Estimates from a network trained on simulations for real and hypothetical materials (not first-principles results):

Calculations on Y2W3O12 (P-421m) with ML-r²SCAN yield a conduction-band polaron binding energy of 236 meV.
With ML-r²SCAN, we obtain for U4V6Se5O13 (Cmcm) a C_abs/V of a small sphere in water (400–700 nm) of 6.5 μm²/μm³.
With ML-r²SCAN, we obtain for Au₂Ag₅Te (I4/mmm, No. 139) a Debye temperature θD of 166 K.
Calculations on a vacant Te site in AlZnSbTe (I2₁2₁2₁, No. 24) (at the chemical potential limit most favorable to the defect) with ML-r2SCAN+rVV10 with HSE06 band edges (remark: further charges may be stable) yield a formation energy at the VBM for charge state 0 of 2.5 eV.
With ML-r2SCAN+rVV10, we obtain for Sr₃BiO₄ (P2/m, No. 10) an atomic volume of 18 Å³/atom.
With ML-r²SCAN, we obtain for GaTi₂ZrN (P4/mmm, No. 123) a dielectric loss factor ε″ at 633 nm wavelength of 20.
With ML-r2SCAN+U and HSE06, we obtain for Ni₃S₄O₁₀Cl₂ (C2/m, No. 12) a R (below Eg) of 0.08.
With ML-r2SCAN+rVV10, we obtain for C12H18BaN10O10Sb2 (P-1) an effective hole mass for density of states calculations of 11 m_e.
Calculations on AgZn₆Y₂ (P3̄m1, No. 164) with ML-r²SCAN yield a R(550 nm) of 63 %.
Calculations on BiSnNb₄C₂ (P6̄m2, No. 187) with ML-r²SCAN yield a width of the photon-energy range with hyperbolic dispersion of 0.00 eV.
With ML-r²SCAN, we obtain for W₄Ta₃C₂ (Fmm2, No. 42) a R(650 nm) of 55 %.
Calculations on HfGa6Cu3Ni4Ir3 (Pmm2) with ML-r²SCAN yield a volume dependence of the magnetic moment, ∂ln m/∂ln V of 4.2.